Estimates, from a fitted model

Each compound, then its ML-estimated high-frequency relative permittivity
CdBr [#216] 4.51
CuF$_{8}$Mo 2.47
Rb0.7Ag0.3Cl 2.62
In$_{2}$Hg$_{7}$Te$_{8}$Se$_{2}$ 11.3
Zn$_{3}$Ga$_{2}$Se$_{6}$ 6.4
Cu0.05Zn0.95PbF6 2.43
Fe$_{0.9}$In$_{0.1}$N [#186] 13.5
CrCo$_{3}$O$_{6}$ [#146] 5.8
KCo(MoO$_{4}$)$_{2}$ 3.67
K$_{3}$AsSe$_{3}$S [#11] 4.01
GeRu2O6 11.6
CaMg$_{5}$LaSb$_{5}$ 10.5
SmScS$_{3}$ 7.2
SeF$_{4}$ 2.45
Ga0.9Fe0.1N 5.3
PbZr$_{0.12}$Ti$_{0.88}$O$_{3}$ 5.8
Be$_{3}$B$_{2}$O$_{6}$ 2.63
Ba$_{2}$Sc$_{12}$Ni$_{2}$O$_{22}$ [#166] 4.26
LuBr$_{3}$ 3.45
RbFe(WS$_{4}$)$_{2}$ 6.2
Cl$_{10}$Sr$_{4}$Zn 2.91
Ge0.1Zr0.9NCl 5.1
SrGdGaTe4 8.2
MgTa$_{2}$Pb$_{3}$O$_{9}$ 5.6
KYO$_{2}$ 3.28
TmEr3CoS7 6.7
BaSe$_{2}$O$_{5}$ 3.30
Na3Cu2Br7 3.35
AlGa$_{5}$As$_{6}$ 10.5
Sn$_{2}$Sb$_{2}$Te$_{4}$S 33.1
Zr$_{2}$InF$_{11}$ 2.27
Ba4Co2Ag2Mo4O19 4.12